Rough figures, taken from calculations and perturbed at random

At the approximate HSE06 level, the N_O substitutional defect and C on the Al sublattice on neighbouring sites in sapphire (Al2O3) shows a Fermi-level-dependent binding energy at mid-gap of 3.3 eV.
At the approximate HSE06 level, a complex of P at a site normally held by Si and the Mg_Si substitutional defect at nearest-neighbour separation in 4H-SiC in P63mc shows a thermodynamic charge transition level (+1/0) from the valence band of 0.6 eV.
At the approximate HSE06 level, the Pt-on-Si substitution adjacent to interstitial O in diamond cubic Si shows a binding energy of the 0 complex of 0.9 eV.
At the approximate HSE06 level, a nearest-neighbor pair of a missing aluminum atom and scandium in place of one aluminum atom in 2H-AlN (remark: Sc_Al–v_Al can rearrange into a lower defect) shows a ε(-1/-2) − E_V of 2.15 eV.